amorphous Ta60Al33Ni7 oxide
functional: ML-r2SCAN+rVV10
remark: a learned potential made the glass
Young's modulus: 102 GPa

Li3TiP7N14 (space group P-1), evaluated at temperature T = 300 K
functional: ML-r2SCAN
κ_lat without phonon-isotope scattering: 13.2 W/m-K

Y6IrO12 (space group R-3)
functional: ML-HSE06
estimated band gap: 2.15 eV

Tl2Ga3Ge5As5Se5 (space group P3), carbon-on-arsenic substitution (C_As), in the growth limit that most favours this defect
functional: ML-r2SCAN+rVV10 with HSE06 band edges
remark: further charges may be stable
defect formation energy with EF halfway between the VBM and CBM: 2.02 eV

LaYMg4In4Ni4 (space group Pm)
functional: ML-HSE06
estimated band gap: 0.00 eV

TiMnGaC (space group P-6m2)
functional: ML-r2SCAN
estimated band gap: 0.00 eV

CoNiPtSi6 (space group Imm2)
functional: ML-r2SCAN
ΔHf: -0.40 eV atom⁻¹

Ca2PtZn2 (space group C2/m)
functional: ML-r2SCAN
incompressibility: 51.0 GPa